Estimated by a model fitted to DFT

{"formula": "I4/mcm CoSn2(110) on P-31c Ti3O(10-10)", "xc": "surrogate r²SCAN+rVV10", "separation work [J m⁻²]": 3.19}
{"formula": "P21/m Ta2Se3(10-1) on F-43m ZnTe(110)", "xc": "surrogate r²SCAN+rVV10", "remark": "this method failed a lab check: work of separation", "separation work [J m⁻²]": 0.24}
{"formula": "Pd(111)/MoSi2(110) interface", "xc": "surrogate r²SCAN+rVV10", "separation work [J m⁻²]": 4.25}
{"formula": "TiGe2(010)/Cs(100) interface", "xc": "surrogate r²SCAN+rVV10", "separation work [J m⁻²]": 1.01}
{"formula": "CoSi(110)/LaP(100) interface", "xc": "surrogate r²SCAN+rVV10", "remark": "this method failed a lab check: work of separation", "separation work [J m⁻²]": 1.68}
{"formula": "Ta(100)/Ti2O(01-11) interface", "xc": "surrogate r²SCAN+rVV10", "separation work [J m⁻²]": 3.35}
{"formula": "P42/mnm SnO2(110) on P4/nmm LaOCl(001)", "xc": "surrogate r²SCAN+rVV10", "separation work [J m⁻²]": 0.55}
{"formula": "V(110)/RuB2(001) interface", "xc": "surrogate r²SCAN+rVV10", "separation work [J m⁻²]": 5.01}